Surrogate-model predictions for known or invented materials (not first-principles results).

When CaCe2S4 [I-42d] is calculated with ML-r2SCAN+rVV10 and r2SCAN, the strongest infrared line's intensity is 1200 km/mol. We ran ML-r2SCAN+U shifted to the HSE06 gap on Ca$_2$TaWO$_6$ [P1] and found that its refractive index at long wavelengths is 2.33. When ScGe in contact with 4H-SiC(0001) is calculated with ML-r2SCAN with HSE06 band edges (remark: this method failed a lab check), the hole barrier is 1.98 eV. When the interface between CuZn(110) and TaC(001) is calculated with ML-r2SCAN+rVV10, the spacing is 2.35 Å. When a Se-on-S antisite defect ($\mathrm{Se_{S}}$) in ordered SrSe$_{0.5}$S$_{0.5}$ [R-3m] (growth conditions most conducive to defect formation) is calculated with ML-r2SCAN+rVV10 with HSE06 band edges (remark: further charges may be stable), the formation energy with Fermi level at valence band top (charge 0) is 0.04 eV. When a neutral Ru vacancy ($\mathrm{V_{Ru}}$) in Ti$_3$Ru$_4$In [Pmmm] (Ru-rich regime) is calculated with ML-r²SCAN, the change of net moment is 0.00 μB. We ran ML-r2SCAN+U on CaFeO2Br [C2/m] and found that its distance to the next valence band of its spin is 0.033 eV. When MgPd5 [Cmmm] is calculated with ML-r²SCAN, the rms Fermi velocity is 3.61 ×10⁵ m/s. When NaCo(IO₃)₃ [P1̄] is calculated with ML-r²SCAN, the transverse sound speed is 2.10 km/s. When the (10-14) surface of FeScO3 [R-3c] is calculated with ML-r2SCAN+U, the tensile surface stress averaged over directions is 1.99 N/m. We ran ML-r²SCAN on SrCrFeGe$_2$ [I-4m2] and found that its log moment slope with log volume is 0.63. When K2GaBS4 [I-4] is calculated with ML-r²SCAN, the estimated least direct gap is 3.51 eV. When BaLuZr$_6$In$_3$ [P-6m2] is calculated with ML-r²SCAN, the reflectance (650 nm) is 54.2 %. We ran ML-r²SCAN on Y$_3$Ru$_2$Rh$_4$ [C2/m] and found that its elastic constant (C44) is 54.3 GPa. When InCo12Ag2Se16S8 [Imma] is calculated with ML-r2SCAN+rVV10, the interband ε2 (2 eV) is 16.9. We ran ML-r2SCAN with HSE06 band edges on a Tm substitutional on Cd ($\mathrm{Tm_{Cd}}$) in CdSiAsP [I2$_1$2$_1$2$_1$] (growth conditions most conducive to defect formation) (remark: further charges may be stable) and found that its formation energy with Fermi level at valence band top (charge +1) is 0.80 eV.